Machine-learning estimates, not calculations

crystal  method  remark  work of separation [J/m²]
hexagonal MoS2 (0001) covered by YB2 (10-11)  ML-estimated r2SCAN+rVV10  this method failed a lab check: work of separation  0.9
ScRh3 (110) covered by Al (110)  ML-estimated r2SCAN+rVV10  -  6
Cu3NbSe4 (100) covered by V3Sn (100)  ML-estimated r2SCAN+rVV10  this method failed a lab check: work of separation  1.5
Nb5Se4 (110) covered by Zr3Al3C5 (0001)  ML-estimated r2SCAN+rVV10  -  1.4
Pmn21 Cu2MgSiS4(010) on Pnma YCuS2(100)  ML-estimated r2SCAN+rVV10  -  0.7
Ag2MoO4 (110) covered by Mo (100)  ML-estimated r2SCAN+rVV10  this method failed a lab check: work of separation  3.1
YF3 (010) covered by TaB (001)  ML-estimated r2SCAN+rVV10  this method failed a lab check: work of separation  1.1
fcc Co (100) covered by CuS2 (100)  ML-estimated r2SCAN+rVV10  -  2.5